# Estimates from a network trained on simulations for materials that may not exist (not first-principles results)

Compound; Space group; System; Functional; Remark; Result
In0.125Ga0.875As0.25Sb0.75/In0.625Al0.375As0.5625Sb0.4375, pseudomorphic on InP(001); -; -; ML-HSE06 + SOC; this method failed a lab check; hole barrier from the first layer into the second 0.3 eV
Al(001) on a Sr-ended SrHfO3(010) substrate; -; -; ML-r2SCAN+rVV10 with HSE06 band edges; -; electron barrier 1.4 eV
a-HfZrTiOx (Hf:Zr:Ti = 46:27:27); -; -; ML-r2SCAN; a learned potential made the glass; static dielectric constant 23
Mg5TeO3S; Pnn2; -; ML-r2SCAN; -; electronic permittivity by r2SCAN 4.4
monoclinic MgO6PmSiSm; P21, monoclinic; B_Si center, optimal growth conditions for forming the defect; ML-r2SCAN with HSE06 band edges; further charges may be stable; formation energy with Fermi level in mid gap 0.5 eV
SrF2(110)/AlF3(10-14) heterojunction; -; -; ML-r2SCAN+rVV10 with HSE06 band edges; -; valence offset (film less substrate) 1.8 eV
triclinic C25H35NO4; P1, triclinic; -; ML-r2SCAN; without LO-TO splitting; highest zone-center phonon 3141 cm⁻¹
P63/mmc InGaO3(0001) on P-4m2 Ga2AsP(100) [zincblende (110)]; -; -; ML-r2SCAN+rVV10 with HSE06 band edges; -; valence offset (film less substrate) -3.2 eV
Li2CdSnSe2S2; Fmm2; Li vacancy, in the growth that favours it most; ML-r2SCAN with HSE06 band edges; further charges may be stable; formation energy with Fermi level in mid gap 0.8 eV
orthorhombic GeHgLi2O4; Pmn21, orthorhombic; -; ML-HSE06; -; predicted band gap 2.9 eV
tetragonal AgOPoTb; P4/nmm, tetragonal; -; ML-G0W0 with spin-orbit coupling; 4f levels left out; predicted band gap 1.2 eV
β-Al0.75In0.25GaO3/β-AlGaO3 on β-Al0.25Ga1.75O3(010); -; -; an ML model of a dielectric-dependent hybrid + SOC; this method failed a lab check; electron barrier from the first layer into the second 0.6 eV
monolayer α-In2Se3 (octahedral In down) on Au(111); -; -; ML-r2SCAN+rVV10; -; unrelaxed work of separation 0.7 J/m²
HoGaO3; Pnma; (100) surface; ML-r2SCAN+rVV10; -; surface energy 1.7 J/m²
amorphous SiO2/HfO2 with an oxide layer of 75% W and 25% Ca; -; -; ML-r2SCAN; "a learned potential made the glass; this method failed a lab check; the HfO2 is largely crystalline"; threshold shift -0.37 V
monoclinic Al2GeSb7Ti8; P21, monoclinic; (101) face; an ML model of the study of adsorption in HSE06 (starting from r2SCAN's structures); -; adsorption energy of O by HSE06 -2.1 eV
amorphous silicon yttrium oxynitride (Si0.59Y0.41O1.013N0.522); -; -; an ML model of a learned potential; -; density 3.9 g/cm³
Sb2SeCl; R-3m; -; ML-r2SCAN+rVV10; -; plasma frequency 2.3 eV
Co2MnSn(110)/cubic La2O3(110); -; -; ML-r2SCAN+rVV10 with HSE06 band edges; this method failed a lab check; electron barrier 1.9 eV
orthorhombic AgCa4Cu; Cmcm, orthorhombic; (130) face; ML-r2SCAN; -; work function 2.9 eV
hexagonal Nb3S6Sb2; P63/mcm, hexagonal; -; ML-r2SCAN; -; plasma frequency 2.5 eV
orthorhombic As2O5; -; Si_As center; ML-HSE06; further charges may be stable; transition level above valence band (0/-1) 0.8 eV
triclinic C6H6Pr4Se4; P-1, triclinic; -; ML-r2SCAN+rVV10; -; hole mass 1.3 m_e
BaSiF6(11-20)/Ca2Sn(101) heterojunction; -; -; ML-r2SCAN+rVV10 with HSE06 band edges; -; valence offset (film less substrate) -7.2 eV